Estimates for ideal, clean interfaces

Task: estimate the surrogate r²SCAN+rVV10 result for the IrSi(011) (Pnma)/Hf2Si(101) (I4/mcm) interface.
Answer: work of interfacial separation 3.52 J/m^2

Task: estimate the surrogate r²SCAN+rVV10 result for P63/m Nb3Te4(10-10) on F-43m ZrCoBi(110) (remark: this method failed a lab check: work of separation).
Answer: work of interfacial separation 1.41 J/m^2

Q: What does surrogate r²SCAN+rVV10 give for P4/mbm V3B2(110) on Fm-3m Rh(111)?
A: The work of interfacial separation is 6.04 J/m^2.

Q: What does surrogate r²SCAN+rVV10 give for the TaB2(10-11) (P6/mmm)/La(111) (Fm-3m) interface?
A: The work of interfacial separation is 2.99 J/m^2.

Q: What does surrogate r²SCAN+rVV10 give for Pm-3m TiTc(110) on Pm-3m SmRh(100)?
A: The work of interfacial separation is 4.32 J/m^2.

Task: estimate the surrogate r²SCAN+rVV10 result for the Pd(110) (Fm-3m)/LaRhO3(100) (Pnma) interface (remark: this method failed a lab check: work of separation).
Answer: work of interfacial separation 2.29 J/m^2

Task: estimate the surrogate r²SCAN+rVV10 result for the FeSe2(101) (Pnnm)/BaTiO3(11-20) (R3m) interface.
Answer: work of interfacial separation 0.84 J/m^2

Q: What does surrogate r²SCAN+rVV10 give for the Ni2In3(10-10) (P-3m1)/YZn(111) (Pm-3m) interface?
A: The work of interfacial separation is 3 J/m^2.

Q: What does surrogate r²SCAN+rVV10 give for the CuSe2(010) (Pnnm)/TiO2(101) (I41/amd) interface (remark: this method failed a lab check: work of separation)?
A: The work of interfacial separation is 0.45 J/m^2.

Task: estimate the surrogate r²SCAN+rVV10 result for the YbSi2(11-20) (P6/mmm)/FeNi3(110) (Pm-3m) interface.
Answer: work of interfacial separation 3.99 J/m^2

Q: What does surrogate r²SCAN+rVV10 give for the Ta2C(01-11) (P-3m1)/Mo2C(111) (Pbcn) interface?
A: The work of interfacial separation is 4.15 J/m^2.

Task: estimate the surrogate r²SCAN+rVV10 result for the Mg(0001) (P63/mmc)/Nb3Pt(111) (Pm-3n) interface.
Answer: work of interfacial separation 2.54 J/m^2

Q: What does surrogate r²SCAN+rVV10 give for Im-3m Li(111) on P-3m1 MgI2(0001) (remark: this method failed a lab check: work of separation)?
A: The work of interfacial separation is 0.24 J/m^2.

Q: What does surrogate r²SCAN+rVV10 give for P-421c Pd4S(110) on Pm-3m TiRe(110)?
A: The work of interfacial separation is 4.87 J/m^2.

Task: estimate the surrogate r²SCAN+rVV10 result for the WN(10-12) (P-6m2)/NaN3(01-12) (R-3m) interface (remark: this method failed a lab check: work of separation).
Answer: work of interfacial separation 2.28 J/m^2

Task: estimate the surrogate r²SCAN+rVV10 result for the FePt(100) (P4/mmm)/ZrCoBi(110) (F-43m) interface (remark: this method failed a lab check: work of separation).
Answer: work of interfacial separation 3.05 J/m^2

Q: What does surrogate r²SCAN+rVV10 give for the PtCoO2(01-12) (R-3m)/BaSnO3(110) (Pm-3m) interface (remark: this method failed a lab check: work of separation)?
A: The work of interfacial separation is 1.29 J/m^2.

Q: What does surrogate r²SCAN+rVV10 give for Im-3m Na(110) on P-3m1 ZrSe2(0001) (remark: this method failed a lab check: work of separation)?
A: The work of interfacial separation is 1.22 J/m^2.

Task: estimate the surrogate r²SCAN+rVV10 result for the MgBr2(0001) (P-3m1)/Ca2SnO4(010) (Pbam) interface.
Answer: work of interfacial separation 0.32 J/m^2

Task: estimate the surrogate r²SCAN+rVV10 result for the Sn(100) (I41/amd)/La2BiO2(103) (I4/mmm) interface.
Answer: work of interfacial separation 0.91 J/m^2

Q: What does surrogate r²SCAN+rVV10 give for Al(001) on top of TaN-ended TaN(0001) (ε-TaN structure) (remark: this method has passed no lab check, and failed one on pairs that react)?
A: The work of separation (WoS) is 2.3 J/m^2.

Task: estimate the surrogate r²SCAN+rVV10 result for the W2C(010) (Pbcn)/Tm(0001) (P63/mmc) interface.
Answer: work of interfacial separation 4.44 J/m^2

Q: What does surrogate r²SCAN+rVV10 give for P3221 SiO2(10-10) on R-3 CaSnO3(0001)?
A: The work of interfacial separation is 2.8 J/m^2.

Q: What does surrogate r²SCAN+rVV10 give for the Be(0001) (P63/mmc)/VB(010) (Cmcm) interface?
A: The work of interfacial separation is 4.97 J/m^2.

Q: What does surrogate r²SCAN+rVV10 give for the LaSn3(111) (Pm-3m)/Fe3Al(111) (Fm-3m) interface?
A: The work of interfacial separation is 2.48 J/m^2.

Q: What does surrogate r²SCAN+rVV10 give for Li(110) on top of SnO2(101) (rutile structure) (remark: this method failed a lab check: a work of adhesion's change between two substrates)?
A: The work of separation (WoS) is 3.59 J/m^2.

Task: estimate the surrogate r²SCAN+rVV10 result for Fd-3m Ti2C(100) on F-43m TiNiSn(110) (remark: this method failed a lab check: work of separation).
Answer: work of interfacial separation 3.53 J/m^2

Task: estimate the surrogate r²SCAN+rVV10 result for the VB(010) (Cmcm)/RbTmO2(0001) (R-3m) interface (remark: this method failed a lab check: work of separation).
Answer: work of interfacial separation 0.4 J/m^2

Q: What does surrogate r²SCAN+rVV10 give for the Mo(110) (Im-3m)/CoGa(110) (Pm-3m) interface?
A: The work of interfacial separation is 4.47 J/m^2.

Task: estimate the surrogate r²SCAN+rVV10 result for the Ni3Si(100) (Pm-3m)/InN(10-10) (P63mc) interface (remark: this method failed a lab check: work of separation).
Answer: work of interfacial separation 2.9 J/m^2

Q: What does surrogate r²SCAN+rVV10 give for the YSi(010) (Cmcm)/Pt2Te3(0001) (R-3m) interface?
A: The work of interfacial separation is 1.33 J/m^2.

Q: What does surrogate r²SCAN+rVV10 give for the HfRu(110) (Pm-3m)/RuSi(100) (P213) interface (remark: this method failed a lab check: work of separation)?
A: The work of interfacial separation is 4.36 J/m^2.